# Approximate values from a learned model for known or invented materials (not first-principles results)

ML-r2SCAN run on a-SiO2/a-HfO2 interface with Pa–Ge oxide interlayer (cation ratio 75:25) (remark: a learned potential made the glass; this method failed a lab check; the HfO2 is largely crystalline) finished: threshold shift = -0.207 V